Surrogate-model predictions

* film of Im-3m Na (111) on Fm-3m K2S (111): surrogate r2SCAN+rVV10 (remark: this method failed a lab check: work of separation) work of separation 0.3 J/m²
* film of P6_3/mmc Co (10-11) on P6_322 Ni3N (11-21): surrogate r2SCAN+rVV10 work of separation 3.75 J/m²
* film of I-42d CuPN2 (100) on P-42_1m BaTe3 (101): surrogate r2SCAN+rVV10 work of separation 1.24 J/m²
* film of C2/m ZnV2O6 (001) on Fm-3m CaF2 (110): surrogate r2SCAN+rVV10 work of separation 0.4 J/m²
* Zn(0001) on CaSnO3(001) (orthorhombic perovskite structure): surrogate r2SCAN+rVV10 (remark: this method failed a lab check: a work of adhesion's change between two substrates) work of separation 1.02 J/m²
* film of R-3c Ni3C (11-23) on P6_3/mmc Mg (0001): surrogate r2SCAN+rVV10 work of separation 2.88 J/m²
* film of P-6m2 TaN (11-20) on C2/m TaSb2 (001): surrogate r2SCAN+rVV10 work of separation 4.2 J/m²
* C2/m Ga2O3(100) on Pnma SrHfO3(010): surrogate r2SCAN+rVV10 work of separation 1.93 J/m²